UIr8 (I4/mmm, no. 139)
functional: ML-DFT (r2SCAN)
shear modulus μ: 174 GPa

La2Ta3Fe18Si7 (P-3m1, no. 164)
functional: ML-DFT (r2SCAN)
shear modulus μ: 75 GPa

YCuAl3 (I4mm, no. 107)
functional: ML-DFT (r2SCAN)
shear modulus μ: 60 GPa

W2PdIr3 (Pm)
functional: ML-DFT (r2SCAN)
shear modulus μ: 158 GPa

HgGeAg2 (I-42d, no. 122)
functional: ML-DFT (r2SCAN)
shear modulus μ: 13.6 GPa

SnGeS2 (Pmc2_1, no. 26)
functional: ML-r2SCAN+rVV10
shear modulus μ: 23.4 GPa

Ca3MnN3 (R-3c)
functional: ML-DFT (r2SCAN)
shear modulus μ: 52 GPa

Ba2ScZnCdAg (Amm2, no. 38)
functional: ML-DFT (r2SCAN)
shear modulus μ: 10.8 GPa

Y2Ge2Bi (Cm)
functional: ML-DFT (r2SCAN)
shear modulus μ: 28.2 GPa

LiPH2Se2 (C2/m, no. 12)
functional: ML-r2SCAN+rVV10
shear modulus μ: 6.3 GPa

Y3Pt4In2 (C2/m, no. 12)
functional: ML-DFT (r2SCAN)
shear modulus μ: 30.8 GPa

Th8Sc3Mn6Sb2C12 (Fddd, no. 70)
functional: ML-DFT (r2SCAN)
shear modulus μ: 72 GPa